Throughout this document, values are a machine-learned model's estimates of what the named functional would produce, not calculations or measurements. Some random noise has been added.

Here the interstitial-to-cluster binding energy for interstitial platinum trapped by a monovacancy with two As substituted in its first shell in diamond cubic Si (Fd-3m) (remark: all defects neutral) is given by ML-estimated HSE06 as 3.5 eV.
Turning to the Cᵢ-As_Si complex in zincblende SiGe (F4̄3m, cubic, ordered arrangement of the alloy atoms), the ML-estimated HSE06 binding energy (positive if they attract) (between neutral defects) amounts to 0.9 eV.
Entry for the Zn3MgV cluster in α-Ge (remark: all defects neutral): ML-estimated HSE06 total binding energy = 3.32 eV.
This section concerns Al on Si's site next to Bi on Si's site in diamond cubic Si (Fd-3m), whose E$_{bind}$ for neutral pair from neutral constituents (isolated defects minus complex) in ML-estimated HSE06 is about 1.9 eV.
Result for Be(0001) bonded to YB$_2$(10$\bar{1}$1) with 0.44 ML of hydrogen in between (remark: not checked against measurements), ML-estimated r2SCAN level, relaxed separation work (lower of the values for leaving the impurity on the film or on the substrate): 0.4 J m-2.
In ML-estimated HSE06, the E_bind for neutral defects (positive means attraction) associated with H on a lattice site neighboring Sc on a lattice site (HSi–ScSi) in Si-I is 2.82 eV.
In the case of the Pt_i defect added to a vacant site bordered by four Sb in substitutional positions in diamond cubic Si (Fd-3m) (remark: all defects neutral), the interstitial trapping energy from ML-estimated HSE06 is about 1.7 eV.
Note on the Ru(0001)/baddeleyite-type HfO$_2$($\bar{1}$11) junction incorporating nitrogen at a dose of 1.1e15 cm^-2 (remark: this method failed a lab check: a work of adhesion's change between two substrates): film-substrate work of separation (including relaxation, with the impurity remaining on the surface where it is more stable) with ML-estimated r2SCAN+rVV10 is about 1.8 J m-2.
For reference, the ML-estimated r2SCAN separation energy per unit area (after relaxation, impurity kept on the side that minimizes the energy) for Ti-terminated Ti$_2$AlN(0001) covered first with 1.2e15 sulfur atoms per square centimetre and then with Ta(110) (remark: not checked against measurements) is 2.39 J m-2.
The entry for Ru(0001) on MgO(110) with 9.6 atoms/nm² of carbon between them (remark: not checked against measurements) records the ML-estimated r2SCAN separation energy per unit area (after relaxation, impurity kept on the side that minimizes the energy) as 1.61 J m-2.
In the case of a-Al$_2$Mg$_2$O$_5$ on Si(001) with an interstitial titanium atom at the interface (remark: an idealized interface; a learned potential made the glass), the bulk-to-interface segregation energy from ML-estimated r2SCAN is about -0.81 eV.
For a substitutional phosphorus atom at an interface site in the GdSi/SiGe(110) stack (remark: an idealized interface), ML-estimated r2SCAN gives the segregation energy (dopant energy at the best interface site minus that inside the semiconductor) as about -0.9 eV.
The entry for Au on Ga's site next to P on O's site in β-Ga2O3 (C2/m) records the ML-estimated HSE06 complex binding energy (positive if bound) for neutral pair from neutral constituents as 1.56 eV.
In ML-estimated r2SCAN, the segregation energy per dopant atom associated with tin substituting for Si at the interface that Si(001) forms with YPt$_2$ (relaxed from COD 2310882) (remark: an idealized interface) is about -0.7 eV.
Applied to the Cu(111)-on-Ni$_2$Si(210) interface carrying carbon at a dose of 1.5e15 cm^-2 (remark: not checked against measurements), ML-estimated r2SCAN gives the relaxed adhesion energy (work per area to split the interface, minimized over which surface keeps the impurity) as about 1.5 J m-2.
In ML-estimated HSE06, the binding energy of the added interstitial associated with Ge containing an interstitial oxygen atom attached to a vacancy decorated with two Sb on adjacent substitutional sites (remark: all defects neutral) is 1.5 eV.
For reference, the ML-estimated r2SCAN bulk-to-interface transfer energy (dopant energy at the best interface site minus that in the semiconductor) for an extra zinc atom between lattice sites at the boundary between Si(110) and a film of Mo$_3$Si (remark: an idealized interface) is -2.2 eV.
According to ML-estimated r2SCAN, the energy of segregation (dopant at the optimal interface site minus dopant in the semiconductor) for the iron interstitial at the junction of a-Y$_{0.8}$Sr$_{0.2}$O$_{1.4}$ and Si(001) (remark: an idealized interface; a learned potential made the glass) equals 0.35 eV.
